{"formula": "K6Mn2O7", "sg": "P21/c", "case": "(012) surface", "xc": "ML-r2SCAN+U", "ionization potential [eV]": 2.68}
{"formula": "Ba₁₅Zn₃Hg₂Te₁₂S₈ (011̄)", "sg": "P1̄, triclinic", "xc": "ML-r2SCAN+rVV10", "ionization potential [eV]": 4.44}
{"formula": "CaMgZr2F12", "sg": "Pmna", "case": "(100) surface", "xc": "ML-r²SCAN", "ionization potential [eV]": 9.64}
{"formula": "La₃InTe₆ (lanthanum indium telluride)", "sg": "C2/m, monoclinic", "case": "(112̄) surface", "xc": "ML-r²SCAN", "ionization potential [eV]": 5.22}